Crystal & Symmetry & Method & Result \\
\hline
monoclinic La2As2Zn & C2/m & ML-r2SCAN & interband part of Im ε(ω) at a photon energy of 0.5 eV 17 \\
orthorhombic Pr2Y2BeGe2Pt & Immm & ML-r2SCAN & interband part of Im ε(ω) at a photon energy of 2 eV 16 \\